Output of a DFT surrogate for materials that may not exist (not first-principles results):

triclinic Ba2V2O7 (space group P-1, No. 2) by ML-r2SCAN => bulk modulus B 54 GPa
ZrPd3 in contact with Si (001), with interfacial Bi by ML-r2SCAN with HSE06 band edges (remark: this method failed a lab check) => ΦBn 0.44 eV
monoclinic Ba2SiS2Se2 (space group P21/m, No. 11) by ML-r2SCAN and r2SCAN+rVV10 => optical dielectric constant 4.73
cubic CeO2 (110)/tetragonal Cu2ZnSnS4 (001), fit 3 by ML-r2SCAN+rVV10 (remark: this method failed a lab check) => work per unit area to separate the interface into two free surfaces 1.25 J m-2
triclinic MgCr2O2(PO4)2 (space group P-1, No. 2) by ML-r2SCAN+U => formation energy from the elements -2.41 eV atom⁻¹
Pt7Cu in contact with ZnSe (001) by ML-r2SCAN => interfacial energy σ 0.96 J m-2
junction between SrHfO3 and BiScxIn1−xO3 (x = 0.25), coherently strained to (001)-oriented Ba0.5Sr0.5TiO3 by an ML model of a dielectric-dependent hybrid with spin–orbit coupling (remark: this method failed a lab check) => conduction-band edge of BiSc0.25In0.75O3 above that of SrHfO3 -1.43 eV
monoclinic Ca5MgO6 (space group C2/m, No. 12), palladium atom occupying a magnesium lattice site (PdMg) by ML-HSE06 (remark: further charges may be stable) => ε(+/0) − Ev 1.71 eV
Co0.58Hf0.23B0.19 glass by ML-r2SCAN (remark: a learned potential made the glass) => density 10.75 g/cm^3
Ga0.36Hf0.36Ge0.28 glass by ML-r2SCAN+rVV10 (remark: a learned potential made the glass) => density 9.80 g/cm^3
tetragonal ordered In0.5Al0.5P (space group P-4m2, No. 115), arsenic atom occupying a phosphorus lattice site (AsP) by an ML model of the study of a defect (r2SCAN, against HSE06's band edges) (remark: further charges may be stable) => E_form (mid-gap Fermi level, growth conditions favoring the defect) 0.15 eV
cubic Na (100) contact on orthorhombic SrHfO3 (010) by ML-r2SCAN+rVV10 with HSE06 band edges (remark: this method failed a lab check) => ΦBn 0.74 eV
amorphous Si0.15As0.17Se0.68 by ML-HSE06 (remark: a learned potential made the glass) => predicted band gap excluding tail states 2.52 eV
tetragonal Ca4Al6CrO16 (space group I-4, No. 82) by ML-HSE06 => predicted electronic band gap 4.24 eV
ML GaS on a Co (0001) electrode by ML-r2SCAN+rVV10 => unrelaxed work of separation W_sep 0.85 J m-2
hexagonal SrZn3Al2 (space group P6/mmm, No. 191) by ML-r2SCAN => plasma energy ħω_p (r2SCAN) 5.70 eV
monoclinic Hf2Ti2S3 (space group C2/m, No. 12) by ML-r2SCAN => room-temperature resistivity 79 micro-ohm cm
junction between ZnxCd1−xSe (x = 0.4375) and ZnxMg1−xSe (x = 0.3125), coherently strained to (110)-oriented InP by ML-HSE06 with spin–orbit coupling (remark: this method failed a lab check) => valence-band edge of Zn0.4375Cd0.5625Se above that of Zn0.3125Mg0.6875Se 0.57 eV
rhombohedral ordered Ga0.25Al0.75As (space group R3m, No. 160), germanium atom occupying an arsenic lattice site (GeAs), at the chemical potential limit most favorable to the defect by ML-r2SCAN+rVV10 with HSE06 band edges (remark: further charges may be stable) => defect formation energy with EF halfway between the VBM and CBM 0.49 eV
Cu2HgSiTe2S2 (space group C2), In on Si's site, in the growth that favours it most by ML-r2SCAN with HSE06 band edges (remark: further charges may be stable) => defect formation energy with EF halfway between the VBM and CBM 0.61 eV
orthorhombic V12AgGa3 (space group Pmmm, No. 47) by ML-r2SCAN => formation energy from the elements -0.12 eV atom⁻¹
cubic ScAl3 (100) contact on monoclinic LaNbO4 (010) by ML-r2SCAN+rVV10 with HSE06 band edges (remark: this method failed a lab check) => ΦBn 0.53 eV
monoclinic Pb3(PO4)2 (space group C2/c, No. 15) by ML-r2SCAN => G-modulus 19.8 GPa
tetragonal PrOBr (space group P4/nmm, No. 129), interstitial bromine (Br_{i}) by ML-r2SCAN+rVV10 with HSE06 band edges (remark: further charges may be stable; 4f levels left out) => ε(0/-) − Ev 2.26 eV